{"formula": "U3MnBi5", "sg": "P63/mcm", "xc": "ML-r²SCAN+rVV10", "mass density [g/cc]": 12.5}
{"formula": "CsDySe2", "sg": "P63/mmc", "xc": "ML-r²SCAN+rVV10", "mass density [g/cc]": 5.92}
{"formula": "CuAuInSiV4", "sg": "I-4", "xc": "ML-HSE06", "mass density [g/cc]": 8.37}
{"formula": "NdPtCo", "sg": "P63mc", "xc": "ML-r²SCAN", "mass density [g/cc]": 11.6}
{"formula": "GdYBi2Te6", "sg": "P-1", "xc": "ML-r²SCAN+D4", "mass density [g/cc]": 6.62}
{"formula": "CsB2AsS2", "sg": "P-6m2", "xc": "ML-r²SCAN+rVV10", "mass density [g/cc]": 3.49}
{"formula": "Ac(CN2)Cl", "sg": "P21/m", "xc": "ML-optB86b-vdW", "mass density [g/cc]": 5.80}
{"formula": "Sc8Ni3Ag", "sg": "P4/mmm", "xc": "ML-r²SCAN", "mass density [g/cc]": 4.56}